Surrogate-model predictions

Formula, Method, Work of separation [J/m²]
tetragonal Ir3Si(001) with a rhombohedral Sb(0001) overlayer, ML-estimated r2SCAN+rVV10, 2.5
R-3c Zr3O(10-11) on Pnma SrNbO3(010), ML-estimated r2SCAN+rVV10, 2.45